Estimates, from a fitted model

For each compound: ML-estimated thermal conductivity λ [W/(m K)]; ML-estimated average volume per atom [Å³ per atom]; ML-estimated Debye temperature [kelvins]; ML-estimated enthalpy of formation from the elements [eV/at.]; ML-estimated polycrystalline shear modulus [GPa]
Cr5B6Pd (Immm): 16.3, 8.9, 750, -0.40, 160
Zr0.81CoSbO0.19: 6.7, 17.8, 390, -0.9, 77
SrCr12O19: 7.3, 9.9, 670, -2.4, 110
MgGeP2 (magnesium germanium diphosphide): 21.5, 22, 400, -0.41, 33
CaSnCu: 31.3, 22, 290, -0.45, 35
RbTbSiSe4: 0.92, 29, 180, -1.4, 13
SmAgPb: 1.74, 25, 220, -0.50, 36
Ti0.17Zr0.83C: 29.6, 12.7, 720, -1.0, 170